Estimates for ideal, clean interfaces

| Compound | Functional | Remark | Result |
|---|---|---|---|
| I-42d AgAlSe<sub>2</sub>(110) covered by P-3m1 La<sub>2</sub>O<sub>2</sub>Se(01-11) | ML-r2SCAN+rVV10 | - | work per unit area to separate the interface into two free surfaces 0.68 J/m^2 |
| I4/m Nb<sub>5</sub>Se<sub>4</sub>(100) covered by I4/m Ti<sub>4</sub>O<sub>5</sub>(101) | ML-r2SCAN+rVV10 | - | work per unit area to separate the interface into two free surfaces 1.47 J/m^2 |
| P6<sub>3</sub>mc AlN(0001)A covered by P-3m1 CaZn<sub>2</sub>As<sub>2</sub>(0001) | ML-r2SCAN+rVV10 | - | work per unit area to separate the interface into two free surfaces 1.94 J/m^2 |
| R-3m BaGeF<sub>6</sub>(10-10) covered by Pm-3n W(100) | ML-r2SCAN+rVV10 | this method failed a lab check: work of separation | work per unit area to separate the interface into two free surfaces 0.91 J/m^2 |
| I-4 Cu2ZnSnS4(100) on P4/nmm BiOF(001) | ML-r2SCAN+rVV10 | - | work per unit area to separate the interface into two free surfaces 0.28 J/m^2 |
| Sc(0001)/PdCoO<sub>2</sub>(01−12) (delafossite type) interface | ML-r2SCAN+rVV10 | this method has passed no lab check, and failed one on pairs that react | reversible work per unit area to separate the interface into two free surfaces 4.17 J/m^2 |
| NiAl(110)/TiAl-terminated Ti<sub>3</sub>AlN(111) (antiperovskite type) interface | ML-r2SCAN+rVV10 | this method has passed no lab check, and failed one on pairs that react | reversible work per unit area to separate the interface into two free surfaces 3.74 J/m^2 |
| Pmc2<sub>1</sub> AlInN<sub>2</sub>(010) [wurtzite (10-10)] covered by Fd-3m LaNi<sub>2</sub>(100) | ML-r2SCAN+rVV10 | this method failed a lab check: work of separation | work per unit area to separate the interface into two free surfaces 3.06 J/m^2 |
| Pm-3m LaPd<sub>3</sub>(100) covered by I4<sub>1</sub>/amd MoB(001) | ML-r2SCAN+rVV10 | - | work per unit area to separate the interface into two free surfaces 3.5 J/m^2 |
| P6<sub>3</sub>/mcm Sc<sub>5</sub>Ge<sub>3</sub>(10-10) covered by P-62m TaN(10-10) | ML-r2SCAN+rVV10 | - | work per unit area to separate the interface into two free surfaces 3.67 J/m^2 |
| P6<sub>3</sub>/mmc PtSb(10-10) covered by Fm-3m YP(100) | ML-r2SCAN+rVV10 | - | work per unit area to separate the interface into two free surfaces 0.7 J/m^2 |
| Cc Cu<sub>2</sub>SiS<sub>3</sub>(010) covered by Fd-3m MgSc<sub>2</sub>S<sub>4</sub>(110) | ML-r2SCAN+rVV10 | - | work per unit area to separate the interface into two free surfaces 0.73 J/m^2 |
| R-3m AgScO<sub>2</sub>(0001) covered by Pnnm FeSe<sub>2</sub>(001) | ML-r2SCAN+rVV10 | - | work per unit area to separate the interface into two free surfaces 1.25 J/m^2 |
| P6<sub>3</sub>/mmc PtSn(10-10) covered by Pm-3m Ti<sub>3</sub>AlN(100) | ML-r2SCAN+rVV10 | - | work per unit area to separate the interface into two free surfaces 2.39 J/m^2 |
| Pm-3m LaPd<sub>3</sub>(111) covered by Cmmm BiTi<sub>8</sub>O<sub>7</sub>(010) | ML-r2SCAN+rVV10 | - | work per unit area to separate the interface into two free surfaces 1.86 J/m^2 |
| P6<sub>3</sub>/mmc Zn(0001) covered by P4<sub>2</sub>/mnm IrO<sub>2</sub>(100) | ML-r2SCAN+rVV10 | - | work per unit area to separate the interface into two free surfaces 2.42 J/m^2 |
| Fd-3m PrPt<sub>2</sub>(100) covered by Fm-3m NdS(100) | ML-r2SCAN+rVV10 | - | work per unit area to separate the interface into two free surfaces 1.93 J/m^2 |
| Pm-3n Nb<sub>3</sub>Ge(100) covered by Pnma Ni<sub>2</sub>Si(100) | ML-r2SCAN+rVV10 | - | work per unit area to separate the interface into two free surfaces 4.67 J/m^2 |
| Im-3m Mo(111) on Pnma Ni3B(010) | ML-r2SCAN+rVV10 | - | work per unit area to separate the interface into two free surfaces 5.26 J/m^2 |
| Fd-3m CoAl<sub>2</sub>O<sub>4</sub>(111) covered by P6<sub>3</sub>/mmc Ti<sub>2</sub>AlC(0001) | ML-r2SCAN+rVV10 | this method failed a lab check: work of separation | work per unit area to separate the interface into two free surfaces 2.55 J/m^2 |
| Fm-3m Na<sub>2</sub>O(111) covered by P6<sub>3</sub>/mmc Zr<sub>2</sub>InN(0001) | ML-r2SCAN+rVV10 | this method failed a lab check: work of separation | work per unit area to separate the interface into two free surfaces 0.58 J/m^2 |
| P2<sub>1</sub>2<sub>1</sub>2<sub>1</sub> BaGeO<sub>3</sub>(001) covered by Pm-3m HfRu(110) | ML-r2SCAN+rVV10 | this method failed a lab check: work of separation | work per unit area to separate the interface into two free surfaces 1.62 J/m^2 |
| P63/mmc MoSe2(0001) on I4/mmm K2HgO2(001) | ML-r2SCAN+rVV10 | - | work per unit area to separate the interface into two free surfaces 0.25 J/m^2 |
| R-3m Y<sub>2</sub>C(0001) covered by C2/m TaSb<sub>2</sub>(001) | ML-r2SCAN+rVV10 | - | work per unit area to separate the interface into two free surfaces 2.26 J/m^2 |
| Pm-3m KMgF<sub>3</sub>(100) covered by I4/mmm Gd<sub>2</sub>BiO<sub>2</sub>(001) | ML-r2SCAN+rVV10 | this method failed a lab check: work of separation | work per unit area to separate the interface into two free surfaces 1.36 J/m^2 |
| Im-3m Na(110) covered by P6<sub>3</sub>/mmc Ta<sub>3</sub>AlC<sub>2</sub>(0001) | ML-r2SCAN+rVV10 | - | work per unit area to separate the interface into two free surfaces 1.8 J/m^2 |
| Cu3Au(111) on BN(110) (zinc blende structure) | ML-r2SCAN+rVV10 | this method failed its lab check | reversible work per unit area to separate the interface into two free surfaces 1.14 J/m^2 |
| Fm-3m ThN(111) covered by Fddd TiSi<sub>2</sub>(010) | ML-r2SCAN+rVV10 | - | work per unit area to separate the interface into two free surfaces 2.75 J/m^2 |
| P4/nmm LaOCl(001) covered by P4<sub>2</sub>/mnm TaO<sub>2</sub>(110) | ML-r2SCAN+rVV10 | this method failed a lab check: work of separation | work per unit area to separate the interface into two free surfaces 0.66 J/m^2 |
| Fdd2 Au2O3(110) on Im-3 IrP3(100) | ML-r2SCAN+rVV10 | - | work per unit area to separate the interface into two free surfaces 4.71 J/m^2 |
| P6/mmm BaAg5(11-21) on I4/m Nb5Te4(110) | ML-r2SCAN+rVV10 | - | work per unit area to separate the interface into two free surfaces 1.1 J/m^2 |
| Pnnm CaBr<sub>2</sub>(010) covered by I4/mmm VNi<sub>3</sub>(101) | ML-r2SCAN+rVV10 | this method failed a lab check: work of separation | work per unit area to separate the interface into two free surfaces 0.93 J/m^2 |